None of the values below was calculated or measured; each is a machine-learned estimate of what the named method would yield. Some random noise has been added.

Surrogate HSE06 puts the binding energy (positive if they attract) (between neutral defects) for the Sb-Li pair (Sb_Ge–Li_i) in Ge at about 0.4 eV.
Result for the (Na_Si–H_i) defect complex in zinc-blende Si0.5Ge0.5 (an ordered alloy), surrogate HSE06 level, binding energy (neutral defects, energy released on pairing): about 2.3 eV.
With the surrogate HSE06 functional, the binding energy Eb for neutral pair from neutral constituents (isolated defects minus complex) for Zn_{Ge}–Ag_{i} in Ge works out to about 1.3 eV.
Next is a single N interstitial bound to the dopant-decorated vacancy S2V in α-germanium, where surrogate HSE06 puts the neutral-interstitial binding energy at about 2.5 eV.
With surrogate HSE06, the trap binding energy (last interstitial only, all species neutral, positive if trapped) for interstitial Pd held at the Sb3V complex in diamond cubic Si (#227) is 2.3 eV.
With surrogate HSE06, the binding energy Eb (neutral defects, isolated defects minus complex) for a pair made of substitutional tellurium and interstitial ruthenium in diamond-cubic germanium (Fd-3m) is about 1.0 eV.
